# Learned estimates of DFT results for known or invented materials (not first-principles results)

monoclinic TaSr2N3 (C2/c, #15), Ti(Ta) by ML-r2SCAN with HSE06 band edges (remark: further charges may be stable) -> trap level Et − Ev (0/-1) 0.8 eV
GeP (Cmc21), C on P's site by ML-DD-RSH-CAM (remark: further charges may be stable) -> trap level Et − Ev (0/-1) 0.5 eV
rhombohedral ordered Ga0.25Al1.75O3 (R-3, #148), Mg(Al) by ML-hybrid DFT (HSE06) (remark: further charges may be stable) -> trap level Et − Ev (0/-1) 0.7 eV
trigonal MoOS (P-3m1, #164), V(S) by ML-r2SCAN+rVV10 with HSE06 band edges (remark: further charges may be stable) -> trap level Et − Ev (0/-1) 1.0 eV
Sr2EuTe3 (P-3m1), Mg on Te's site by ML-r2SCAN+rVV10 with HSE06 band edges (remark: further charges may be stable) -> trap level Et − Ev (0/-1) 1.4 eV
beta-tellurium trioxide, Nb(Te) by ML-hybrid DFT (HSE06) (remark: further charges may be stable) -> trap level Et − Ev (0/-1) 1.0 eV
tetragonal SnZnCuAgTe4 (I-4, #82), Cr(Sn) by ML-r2SCAN+rVV10 with HSE06 band edges (remark: further charges may be stable) -> trap level Et − Ev (0/-1) 0.3 eV
trigonal Al2Sr2Se5 (P-3m1, #164), Sr(Al) by ML-r2SCAN+rVV10 with HSE06 band edges (remark: further charges may be stable) -> trap level Et − Ev (0/-1) 0.5 eV
triclinic PtSr3Te4 (P-1, #2), Pd(Sr) by ML-r2SCAN with HSE06 band edges (remark: further charges may be stable) -> trap level Et − Ev (0/-1) 0.6 eV
tetragonal Sn2BiLi3O8 (P4_32_12, #96), O(i) by ML-r2SCAN with HSE06 band edges (remark: further charges may be stable) -> trap level Et − Ev (0/-1) 2.7 eV
tetragonal Ba4P2S (I-42d, #122), Co(Ba) by ML-r2SCAN with HSE06 band edges (remark: further charges may be stable) -> trap level Et − Ev (0/-1) 1.2 eV
monoclinic Be2Ge2AsP3 (C2, #5), Nb(Ge) by ML-r2SCAN with HSE06 band edges (remark: further charges may be stable) -> trap level Et − Ev (0/-1) 1.2 eV
rhombohedral AlLa3O6 (R-3, #148), La(Al) by ML-r2SCAN with HSE06 band edges (remark: further charges may be stable) -> trap level Et − Ev (0/-1) 4.9 eV
cubic ordered Ga0.75Al0.25As (P-43m, #215), Mn(Ga) by ML-hybrid DFT (HSE06) (remark: further charges may be stable) -> trap level Et − Ev (0/-1) 0.1 eV
trigonal AgThLiAs2 (P3m1, #156), V(As) by ML-DD-RSH-CAM (remark: further charges may be stable) -> trap level Et − Ev (0/-1) 1.2 eV
monoclinic GaScCO (Cc, #9), B(C) by ML-r2SCAN with HSE06 band edges (remark: further charges may be stable) -> trap level Et − Ev (0/-1) 0.7 eV
orthorhombic Be2GeO4 (Pnma, #62), Ga(Ge) by ML-r2SCAN with HSE06 band edges (remark: further charges may be stable) -> trap level Et − Ev (0/-1) 2.0 eV
monoclinic titanium pyroarsenate (C2/c, #15), Nb(Ti) by ML-hybrid DFT (HSE06) (remark: further charges may be stable) -> trap level Et − Ev (0/-1) 4.1 eV
cubic ordered In0.125Ga0.875As (F-43m, #216), Be(Ga) by ML-r2SCAN with HSE06 band edges (remark: further charges may be stable) -> trap level Et − Ev (0/-1) 0.0 eV
OsTe2 (Pnnm), N on Te's site by ML-hybrid DFT (HSE06) (remark: further charges may be stable) -> trap level Et − Ev (0/-1) 0.7 eV
tetragonal lithium strontium germanate (I-42m, #121), N(O) by ML-hybrid DFT (HSE06) (remark: further charges may be stable) -> trap level Et − Ev (0/-1) 2.8 eV
wurtz-stannite SnCdLi2S4, N(S) by ML-r2SCAN with HSE06 band edges (remark: further charges may be stable) -> trap level Et − Ev (0/-1) 1.5 eV
tetragonal copper tungsten sulfide (I-42m, #121), Sb(S) by ML-r2SCAN+rVV10 with HSE06 band edges (remark: further charges may be stable) -> trap level Et − Ev (0/-1) 1.4 eV
tetragonal Zn3Mg2SeS4 (I-4m2, #119), N(Se) by ML-r2SCAN with HSE06 band edges (remark: further charges may be stable) -> trap level Et − Ev (0/-1) 0.8 eV